According to ML-r²SCAN, Sr3Al on top of alumina (remark: a learned potential made the glass; this method failed a lab check) has a WF_eff of 3.2 eV.
According to ML-r²SCAN, Y2Ho4Se3O6 in P-1 has a modulus of elasticity in shear of 52 GPa.
According to ML-r²SCAN+rVV10 with HSE06 band edges, a Pt3Sn(111) contact to 1L MoSi2N4 (remark: this method failed a lab check) has an n-SBH of 0.9 eV.
At the ML-r²SCAN level, a V2Ru3Ge2(11-20) slab in R3m shows a workfunction of 4.6 eV.
At the ML-r²SCAN level, Cs2BeMoO4 in I-4 shows an effective mass of electrons of 3 m₀.
At the ML-r²SCAN level, the (011) surface of NaAl8Ni6AgO24 in Amm2 shows a γ_surf of 1.5 J/m2.
At the ML-r²SCAN+rVV10 level, the (0001) surface of TlLaS2 in R-3m (from the bulk band edges) shows an IP of 4.4 eV.
According to ML-r²SCAN, the (110) surface of Cs4Au2Cl in Fdd2 has a workfunction of 1.8 eV.
According to ML-r²SCAN, TbAu2In2 in P4/nmm has an incompressibility of 93 GPa.
According to an ML model of an optimally tuned hybrid, TaAl3B8 in F-43m has an estimated bandgap energy of 0.2 eV.
According to ML-r²SCAN with HSE06 band edges, the Al self-interstitial in silver aluminum diselenide in Pna21 (remark: further charges may be stable) has a (0/+1) level relative to the valence band maximum of 2.2 eV.
According to ML-r²SCAN, Mg3Si2Te6O19 in P42/nbc has an ε_∞ of 3.8.
At the ML-r²SCAN+rVV10 level, non-crystalline 63SiO2·31.5B2O3·5.5Al2O3 (remark: a learned potential made the glass) shows a density (d) of 2.1 g/cm³.
According to ML-r²SCAN, crystalline NbZr on top of alumina (remark: a learned potential made the glass) has an unrelaxed W_ad of 3.7 J/m2.
According to ML-r²SCAN+rVV10, non-crystalline Sr0.59Zr0.23Hf0.18O0.169N0.827 (remark: a learned potential made the glass) has a Young's modulus (Y) of 65 GPa.
According to ML-r²SCAN+rVV10 with HSE06 band edges, monolayer antimonene on Pt(100) (remark: this method failed a lab check) has an n-SBH of 1.0 eV.
At the ML-r²SCAN+rVV10 with HSE06 band edges level, a bismuth(01-12) contact to 1L hafnium disulfide (remark: this method failed a lab check) shows an n-SBH of 0.3 eV.
According to ML-r²SCAN, a CePt2Si2(112) slab in P4/nmm has a γ_surf of 1.4 J/m2.
At the ML model of the study of adsorption in HSE06+D4 (starting from r²SCAN+rVV10's structures) level, an Ag2Mg7NiTe9(11-20) slab in R3m shows a ΔE_ads of H (HSE06-D4) of -0.2 eV.
According to ML-r²SCAN+rVV10, non-crystalline 78.8HfO2·12.7Al2O3·8.5Ta2O5 (remark: a learned potential made the glass) has a Young's modulus (Y) of 145 GPa.
According to ML-r²SCAN, SrFe4Si6 in I-42m has a plasma frequency of 0.8 eV.
According to ML-HSE06+SOC, the Zn0.4375Cd0.5625Se0.625Te0.375/MgSTe (56.25% Te) heterojunction, (001) orientation, at the in-plane lattice constant of ZnTe (remark: this method failed a lab check) has a valence band offset ΔE_v (positive if lower in MgS0.4375Te0.5625) of 0.4 eV.
According to ML-r²SCAN, a Ba2YTcO6(021) slab in Amm2 has a workfunction of 2.6 eV.
At the ML-DD-RSH-CAM level, S substituting for As in CaGa2As2 in R-3m (remark: further charges may be stable) shows a (0/+1) level relative to the valence band maximum of 0.4 eV.